Calculated results with some random noise added

- alpha-Al2O3 [R-3c], Ti on Al's site next to Zr on Al's site: approximate HSE06 (+1/0) level measured from the valence band maximum 5.11 eV
- hexagonal La2O3 [P-3m1], complex of Hf substituting for La and Zr in place of one La atom: approximate HSE06 (remark: a level of Hf_La–Zr_La(-1) may be missing) transition level above valence band (-1/-2) 4.38 eV
- bromellite (BeO), boron atom occupying a beryllium site: approximate HSE06 (remark: B_Be(-4) can rearrange into a lower defect; B_Be(-4) may not be converged) -3/-4 thermodynamic level below the CBM 1.11 eV
- wurtzite GaN, fluorine interstitial paired with a F_i interstitial: approximate HSE06 (remark: the host may rearrange around F_i–F_i(+1)) transition level above valence band (+1/-1) 1.77 eV
- silicon, Se_Si-Ni_i complex: approximate HSE06 energy gain upon Se_Si(0) + Ni_i(0) → Se_Si–Ni_i(0) -0.06 eV
- HfZrO4 [Pc], W occupying one Hf site adjacent to a vacancy on the O sublattice, an ordered alloy: approximate HSE06 thermodynamic charge transition level (+1/0) from the valence band 4 eV
- monoclinic HfO2 [P21/c], C_O-La_Hf pair: approximate HSE06 position of the 0/-1 level above the VBM 3.1 eV
- α-quartz SiO2, Zr on Si's site next to Zr on Si's site: approximate HSE06 pair binding energy at total charge -1 0.45 eV
- zinc-blende ZnSe [F-43m], Al substituting for Zn next to a vacant Zn site: approximate HSE06 complex binding energy for total charge -1 1 eV
- wurtzite AlN [P63mc], Ca occupying one Al site with one Be atom in place of a host Al atom as its nearest neighbour: approximate HSE06 (-1/-2) level measured from the valence band maximum 1.95 eV
- argutite (GeO2), As on Ge's site next to As on Ge's site: approximate HSE06 pair binding energy (As_Ge(+1) + As_Ge(+1) → As_Ge–As_Ge(+2)) -0.44 eV
- bixbyite In2O3, 1NN complex of an empty In lattice site with the Si-on-In substitution: approximate HSE06 (remark: the host may rearrange around Si_In–v_In(+1)) thermodynamic +1/-2 level above the valence band 2.59 eV
- orthorhombic Si2N2O, N vacancy beside F replacing an O atom: approximate HSE06 (remark: F_O–v_N(0) can rearrange into a lower defect; F_O–v_N can rearrange into a lower defect; the host may rearrange around F_O(0); v_N(0) can rearrange into a lower defect; v_N can rearrange into a lower defect) charge-neutral pair binding energy 2.55 eV
- HfSiO4 [I41/amd], interstitial copper diffusion, zircon-type, charge +2, unpaired electrons: 1: approximate r2SCAN rate-limiting migration barrier (along [0 0 1]) 0.53 eV
- 4H-SiC, Ga on the Si sublattice and a vacancy left by a missing C atom on neighbouring sites: approximate HSE06 binding energy (Fermi level at the valence band's top) 1.81 eV
- cuprite Cu2O, one H atom in an interstitial position next to an extra H atom between lattice sites: approximate HSE06 (remark: the host may rearrange around H_i–H_i(-2)) transition level below conduction band (0/-2) -0.06 eV
- monoclinic ZrO2 [P21/c], Si on Zr's site next to Sr on Zr's site: approximate HSE06 (remark: the host may rearrange around Si_Zr–Sr_Zr(0); the host may rearrange around Sr_Zr(0)) energy lowering upon pairing, Si_Zr(0) + Sr_Zr(0) → Si_Zr–Sr_Zr(0) 2.1 eV
- 2H-WS2, vacancy of S next to interstitial H: approximate HSE06 ε(+1/0) above the valence band maximum 0.33 eV
- c-BN, H interstitial beside C on the B site: approximate HSE06 ε(0/-2) − E_V 6.12 eV
- ZB GaAs, vacant As site with Cu on the Ga sublattice as its nearest neighbour: approximate HSE06 (remark: v_As can rearrange into a lower defect) binding energy (Fermi level at mid-gap) 1.27 eV
- MgO [Fm-3m], H interstitial as a nearest neighbour of the Ti_Mg substitutional defect: approximate HSE06 +2/+1 transition level relative to the CBM (downward) 2.69 eV
- wurtzite ZnO [P63mc], F at a site normally held by O and a single Zn vacancy side by side: approximate HSE06 0/-1 charge-state transition energy above the VBM 0.86 eV
- rhombohedral LaAlO3, complex of calcium in place of one lanthanum atom and a Ca_La substitution: approximate HSE06 +1/0 transition level relative to the CBM (downward) 5.34 eV
- fcc Ni, F atom at an interstitial site: approximate r2SCAN long-range migration barrier (in all three dimensions) 0.79 eV
- BAs [F-43m], mobile interstitial Pt in the 0 charge state, zinc-blende: approximate HSE06 diffusion barrier (in all three dimensions) 1.16 eV
- ZrSiO4 [I41/amd], migration of interstitial Li, zircon-type, charge +1: approximate r2SCAN diffusion barrier (along [0 0 1]) 0.37 eV
- cubic Sc2O3 [Ia-3], O monovacancy immediately neighbouring the O vacancy: approximate HSE06 binding energy at E_F = the host's own trapped hole's level -0.7 eV
- zinc-blende SiGe, complex of substitutional P on the Ge sublattice and a H atom at an interstitial site, an ordered alloy: approximate HSE06 binding energy, neutral complex from neutral partners 1.81 eV
- β-Ga2O3, Sn on Ga's site next to interstitial O: approximate HSE06 binding energy (positive if they attract) (Sn_Ga(+1) + O_i(+1) → Sn_Ga–O_i(+2)) -0.4 eV
- GaSb [F-43m], diffusing Hf interstitials in charge state +2, zinc-blende, unpaired electrons: 2: approximate r2SCAN (remark: If the spin changes on the way, to 0 unpaired electrons, the barrier in r2SCAN could be as low as 1.38 eV) migration barrier (in all three dimensions) 1.23 eV
- diamond, Al_C-O_C pair: approximate HSE06 complex binding energy for total charge +1 4.8 eV
- 2H-WSe2, Re on the W site: approximate HSE06 (remark: the donor level of Re_W is probably too deep) charge transition level (+1/0) below the conduction band minimum 0.38 eV